# Properties predicted by machine learning for possibly hypothetical materials (not simulated directly)

## intermetallic La3Rh4Mg4 in Immm
ML-r2SCAN results
plasma frequency ω_p: 3.15 eV

## calcium holmium tantalum nitride Ca8Ho4Ta3N18 in P3m1
ML-r²SCAN, from the Fermi surface results
mean plasma energy ħω_p: 1.33 eV

## Hf15Zn6Cu4Si9Ge6 in P3m1
ML-r2SCAN results
plasma frequency ω_p: 2.18 eV

## Ti4NSb2S in P2/m
ML-r2SCAN results
plasma frequency ω_p: 3.23 eV

## CaHf5Sb2Pd5Rh6 in Amm2
ML-r2SCAN results
plasma frequency ω_p: 2.94 eV

## Y4MnCo in P4/mmm
ML-r2SCAN results
plasma frequency ω_p: 2.30 eV

## intermetallic PdAu4 in C2/m
ML-r2SCAN results
plasma frequency ω_p: 7.27 eV

## molybdenum iridium oxide Mo3IrO in P-31m
ML-r2SCAN results
plasma frequency ω_p: 4.23 eV